Estimates for ideal, clean interfaces

1. P-31m Ta2N(0001) on Im-3m Mo(100): estimated r2SCAN+rVV10 work per unit area to separate the interface into two free surfaces 5.6 J/m2
2. Tb(0001) on top of RbYS₂(101̄1): estimated r2SCAN+rVV10 (remark: this method failed a lab check: work of separation) work per unit area to separate the interface into two free surfaces 0.9 J/m2
3. cubic ZnS(110) on top of KF(100): estimated r2SCAN+rVV10 work per unit area to separate the interface into two free surfaces 0.3 J/m2
4. CuS(0001) on top of YOF(0001): estimated r2SCAN+rVV10 (remark: this method failed a lab check: work of separation) work per unit area to separate the interface into two free surfaces 0.5 J/m2
5. YScO₃(100) on top of Cu₂ZnGeS₄(001): estimated r2SCAN+rVV10 work per unit area to separate the interface into two free surfaces 0.7 J/m2
6. GaGeTe(0001) on top of ThCl₄(101): estimated r2SCAN+rVV10 work per unit area to separate the interface into two free surfaces 0.2 J/m2
7. NaHF₂(112̄0) on top of HfSe₃(001): estimated r2SCAN+rVV10 work per unit area to separate the interface into two free surfaces 0.2 J/m2
8. MoC(112̄0) on top of B₁₃C₂(011̄2): estimated r2SCAN+rVV10 work per unit area to separate the interface into two free surfaces 5 J/m2
9. GaF₃(011̄2) on top of Zr₃GeO₈(001): estimated r2SCAN+rVV10 work per unit area to separate the interface into two free surfaces 1.5 J/m2
10. Nb₄N₅(001) on top of BaHBr(001): estimated r2SCAN+rVV10 (remark: this method failed a lab check: work of separation) work per unit area to separate the interface into two free surfaces 0.5 J/m2
11. Pnma GdScO3(100) on I41/a SrZnF4(112): estimated r2SCAN+rVV10 work per unit area to separate the interface into two free surfaces 1.6 J/m2
12. Pmn21 AgCd2GaS4(010) on Fm-3m PbTe(111): estimated r2SCAN+rVV10 work per unit area to separate the interface into two free surfaces 0.3 J/m2